Estimated by a model fitted to DFT

A niobium atom occupying a hafnium site paired with a tantalum atom occupying a hafnium site in monoclinic HfO2 was studied in ML-estimated HSE06, where its neutral complex dissociation energy equals 0.37 eV.
Within ML-estimated HSE06, the 1NN complex of a single Fe interstitial with an empty Si lattice site in 3C-SiC (F-43m) is found to have an association energy for v_Si(0) + Fe_i(+1) → v_Si–Fe_i(+1) of 3.2 eV.